# Properties predicted by machine learning

Sc12AlGa3O2 [P21/c, No. 14] by ML-r2SCAN => elastic constant (C13) 46 GPa
Sc4YZn5 [P4/mmm, No. 123] by ML-r2SCAN => elastic constant (C13) 58 GPa
Sm2Si2O7 [P-3c1] by ML-r2SCAN => elastic constant (C13) 101 GPa
Sr2Au4In5 [Immm, No. 71] by ML-r2SCAN => elastic constant (C13) 49 GPa